crystal, space group, system, method, remark, result
"a-Al–La–Zr–O (17.5 at.% Al, 16 at.% La, 5.4 at.% Zr and 61.1 at.% O)", -, -, ML-r2SCAN, a learned potential made the glass, static dielectric constant 18
tetragonal calcium wolframate, -, point defect H(i), ML-HSE06, further charges may be stable, transition level above valence band (0/-1) 4.7 eV
RhGe2, C2/m, -, ML-r2SCAN, -, shear modulus 65 GPa
As8Se3S9, Imm2, "point defect v(Se), optimal growth conditions for forming the defect", ML-r²SCAN+rVV10 with HSE06 band edges, further charges may be stable, formation energy with Fermi level in mid gap 0.8 eV
(20-1) Ca3Ag4Sn7 surface, C2/m, -, ML-r2SCAN, -, work function 4.0 eV
Zr, P63/mmc, dilute Cu solute, ML-r2SCAN, -, heat of solution from its element 0.6 eV
K8TeSe3, Pm-3m, -, ML-r2SCAN, -, formation energy -1.3 eV per atom
MnGe2Se4, Fd-3m, -, ML-r2SCAN, -, formation energy -0.4 eV per atom
CrPd7Se12, P21/c, -, ML-r²SCAN+rVV10, -, shear modulus 24 GPa
bilayer InI3, -, -, ML-r²SCAN+rVV10, this method failed a lab check, work of separation 0.19 J/m²
Li5NbPd4, P4/mmm, -, ML-r2SCAN, -, plasma frequency 5.0 eV
In0.8125Al0.125Ga0.0625As/GaSb on InAs0.875P0.125(001), -, -, ML-HSE06 with spin–orbit coupling, this method failed a lab check, hole barrier from the first layer into the second -0.7 eV
monolayer MoTe2 on Tl(0001), -, -, ML-r²SCAN+rVV10 with HSE06 band edges, this method failed a lab check, electron barrier 0.4 eV
WZnP amorphous alloy (atomic ratio W:Zn:P = 61:33:6), -, -, ML-r2SCAN, a learned potential made the glass, formation energy 0.3 eV/atom
MgTiO3(10−14) (ilmenite structure) covered by NiAl(110), -, -, ML-r²SCAN+rVV10 with HSE06 band edges, -, electron barrier 1.0 eV
SiC(110) (zinc blende structure) covered by Pt3Sn(111), -, -, ML-r²SCAN+rVV10 with HSE06 band edges, -, electron barrier 0.9 eV